Estimated by a model fitted to DFT

{"formula": "4H-carborundum", "case": "Si-site S adjacent to Si-site vanadium", "xc": "estimated HSE06 hybrid DFT", "E_bind (energy released on pairing) for neutral pair from neutral constituents [eV]": 1.29}
{"formula": "wurtzite ZnO", "sg": "P63mc", "case": "Ag at a site normally held by Zn as a nearest neighbour of one Ta atom in place of a host Zn atom", "xc": "ML-predicted HSE06", "energy gain upon Ag_Zn(-1) + Ta_Zn(+2) → Ag_Zn–Ta_Zn(+1) [eV]": 1.11}
{"formula": "silicon", "case": "complex of the Li_i defect and Re substituting for Si at nearest-neighbour separation", "xc": "ML-predicted HSE06", "binding energy evaluated at the conduction band's bottom [eV]": 0.49}
{"formula": "wurtzite AlN", "case": "Mo on Al's site next to Sc on Al's site", "xc": "ML-estimated HSE06", "pair binding energy at total charge 0 [eV]": 0.18}
{"formula": "orthorhombic Si2N2O", "case": "Ca on Si's site next to Ca on Si's site", "xc": "surrogate HSE06", "binding energy in the neutral charge state [eV]": 2.15}
{"formula": "β-Ga2O3", "case": "Al on Ga's site next to C on Ga's site", "xc": "ML-predicted HSE06", "binding energy of the +1 complex [eV]": 0.05}
{"formula": "hexagonal La2O3", "sg": "P-3m1", "case": "C on La's site next to F on O's site", "xc": "surrogate HSE06", "defect-pair binding energy for C_La(-5) + F_O(-1) → C_La–F_O(-6) [eV]": 1.08}
{"formula": "wurtzite GaN", "case": "single B atom replacing Ga paired with the Fe interstitial at nearest-neighbour distance", "xc": "ML-HSE06", "stabilization energy of the pair in B_Ga(0) + Fe_i(0) → B_Ga–Fe_i(0) [eV]": 0.79}
{"formula": "2H-MoS2", "case": "substitutional O on the S site next to a single Sc atom replacing Mo", "xc": "ML-estimated HSE06", "energy lowering upon pairing, O_S(0) + Sc_Mo(-1) → O_S–Sc_Mo(-1) [eV]": 0.62}
{"formula": "zinc-blende SiGe", "sg": "F-43m", "case": "B on Ge's site next to interstitial Fe, an ordered alloy", "xc": "ML-predicted HSE06", "binding energy (positive if they attract) (between neutral defects) [eV]": 1.03}
{"formula": "β-Si3N4", "case": "single Ge atom replacing Si directly beside the Sc_Si substitutional defect", "xc": "estimated HSE06", "binding energy of the neutral pair [eV]": 0.02}
{"formula": "quartz-type GeO2", "case": "single S atom replacing O and N occupying one O site on neighbouring sites", "xc": "surrogate HSE06", "binding energy of the +1 complex [eV]": 1.89}
{"formula": "α-Al2O3", "case": "N on O's site next to P on O's site", "xc": "surrogate HSE06", "binding energy for E_F pinned at the valence band's top [eV]": -1.1}
{"formula": "C", "sg": "Fd-3m", "case": "single In atom replacing C in the first coordination shell of the Al_C substitutional defect", "xc": "ML-HSE06", "neutral binding energy [eV]": 3.93}
{"formula": "2H-WS2", "case": "Li on W's site next to Na on W's site", "xc": "ML-predicted HSE06", "binding energy (positive if they attract) (Li_W(-1) + Na_W(-2) → Li_W–Na_W(-3)) [eV]": 0.92}
{"formula": "monoclinic HfO2", "case": "Al on the Hf sublattice immediately neighbouring Sr at a site normally held by Hf", "xc": "ML-estimated HSE06", "binding energy with the Fermi level at the host's own trapped hole's level [eV]": 0.6}
{"formula": "rutile (TiO2)", "case": "one Hf atom in place of a host Ti atom directly beside substitutional Mg on the Ti site", "xc": "estimated HSE06", "binding energy (attraction positive) for Hf_Ti(0) + Mg_Ti(-2) → Hf_Ti–Mg_Ti(-2) [eV]": -0.05}
{"formula": "InGaZnO4", "sg": "P2/m", "case": "nearest-neighbor pair of a S_O substitution and Mg in place of one In atom, an ordered alloy", "xc": "surrogate HSE06", "defect-pair binding energy for Mg_In(-1) + S_O(+2) → Mg_In–S_O(+1) [eV]": 1.11}
{"formula": "alpha-Ge", "case": "C_Ge-Cl_i complex", "xc": "estimated HSE06", "binding energy of the neutral pair [eV]": 0.55}
{"formula": "zinc-blende GaAs", "sg": "F-43m", "case": "Ca at a Ga site paired with a Fe atom occupying a Ga site", "xc": "ML-estimated HSE06", "binding energy of the -1 complex [eV]": 0.09}
{"formula": "wurtzite BeO", "sg": "P63mc", "case": "Li occupying one Be site directly beside a single O vacancy", "xc": "estimated HSE06", "binding energy of the 0 complex [eV]": 1.62}
{"formula": "monoclinic ZrO2", "sg": "P21/c", "case": "interstitial Na atom and the N_O substitutional defect on neighbouring sites", "xc": "surrogate HSE06", "binding energy with the Fermi level at the conduction band's bottom [eV]": 0.18}
{"formula": "zinc-blende GaSb", "sg": "F-43m", "case": "substitutional Al on the Ga site and a single Cl interstitial on neighbouring sites", "xc": "estimated HSE06", "binding energy (positive if they attract) (Al_Ga(0) + Cl_i(-1) → Al_Ga–Cl_i(-1)) [eV]": 0.21}
{"formula": "Cu2O", "sg": "Pn-3m", "case": "indium substituting for copper paired with indium at a copper site", "xc": "ML-estimated HSE06", "binding energy (positive if they attract) (Fermi level at the valence band's top) [eV]": -0.31}